Cs2HgS2 in Pbam by ML-r2SCAN+rVV10 shifted to the HSE06 gap → predicted onset above band gap 0.387 eV
RbTaTe$_{3}$ in R-3, rhombohedral by ML-r2SCAN shifted to the HSE06 gap → predicted onset above band gap 0.066 eV
K$_{6}$Bi$_{3}$Sb$_{3}$Te$_{4}$Se$_{8}$ in P-4m2, tetragonal by ML-r2SCAN+rVV10 shifted to the HSE06 gap → predicted onset above band gap 0.309 eV
NH in C2/m, monoclinic by ML-r2SCAN+rVV10 shifted to the HSE06 gap → predicted onset above band gap 0.306 eV
ordered Ba$_{3}$As$_{0.5}$P$_{1.5}$ in R3, rhombohedral by ML-r2SCAN shifted to the HSE06 gap+SOC → predicted onset above band gap 0.261 eV
NiSb2Se4 in C2/m by ML-r2SCAN+rVV10 shifted to the HSE06 gap → predicted onset above band gap 0.233 eV
Na3MnSc3S8 in R-3m by ML-r2SCAN+rVV10 shifted to the HSE06 gap → predicted onset above band gap 0.182 eV
B$_{24}$H$_{28}$P$_{4}$O$_{14}$ in P1, triclinic by ML-r2SCAN+rVV10 shifted to the HSE06 gap → predicted onset above band gap 0.121 eV
C$_{14}$H$_{12}$Cl$_{3}$N$_{5}$Os in C2/c, monoclinic by ML-r2SCAN+rVV10 shifted to the HSE06 gap → predicted onset above band gap 0.062 eV
Gd$_{2}$Cu$_{3}$Se$_{3}$O$_{13}$ in Pnna, orthorhombic by ML-r2SCAN shifted to the HSE06 gap → predicted onset above band gap 0.079 eV
RaEu$_{4}$F$_{10}$ in P6, hexagonal by ML-r2SCAN shifted to the HSE06 gap → predicted onset above band gap 0.671 eV
Ba3MnTe3O in P4/ncc by ML-r2SCAN+rVV10 shifted to the HSE06 gap → predicted onset above band gap 0.364 eV
BaMgSn2Se6 in P-31m by ML-r2SCAN shifted to the HSE06 gap → predicted onset above band gap 0.319 eV
CrGe$_{3}$N$_{3}$H$_{6}$S$_{6}$ in R-3, rhombohedral by ML-r2SCAN+rVV10 shifted to the HSE06 gap → predicted onset above band gap 0.235 eV
C$_{6}$H$_{15}$ClN$_{3}$NaO$_{3}$ in P31c, trigonal by ML-r2SCAN+rVV10 shifted to the HSE06 gap → predicted onset above band gap 0.215 eV
Tl$_{2}$KBr$_{3}$ in P-3m1, trigonal by ML-r2SCAN+rVV10 shifted to the HSE06 gap → predicted onset above band gap 0.129 eV
C$_{6}$H$_{3}$O$_{2}$NCl$_{2}$ in P-1, triclinic by ML-r2SCAN+rVV10 shifted to the HSE06 gap → predicted onset above band gap 0.080 eV
C$_{13}$H$_{10}$AgS$_{2}$O$_{4}$ in P2$_{1}$, monoclinic by ML-r2SCAN+rVV10 shifted to the HSE06 gap → predicted onset above band gap 0.054 eV
Cs2RbInF6 in Fm-3m by ML-r2SCAN shifted to the HSE06 gap → predicted onset above band gap 0.387 eV
C$_{2}$H$_{8}$La$_{2}$F$_{6}$LiPO in Cmcm, orthorhombic by ML-r2SCAN+rVV10 shifted to the HSE06 gap → predicted onset above band gap 0.106 eV
Rb$_{3}$Ce$_{3}$HfS$_{8}$ in R-3m, rhombohedral by ML-r2SCAN shifted to the HSE06 gap → predicted onset above band gap 0.096 eV
Na$_{2}$Mg$_{2}$SeO$_{6}$ in P2$_{1}$, monoclinic by ML-r2SCAN shifted to the HSE06 gap → predicted onset above band gap 0.546 eV
Be$_{4}$Sn$_{7}$Bi$_{2}$S$_{22}$ in C2/m, monoclinic by ML-r2SCAN+rVV10 shifted to the HSE06 gap → predicted onset above band gap 0.393 eV
YScTe$_{3}$ in Pnma, orthorhombic by ML-r2SCAN shifted to the HSE06 gap → predicted onset above band gap 0.403 eV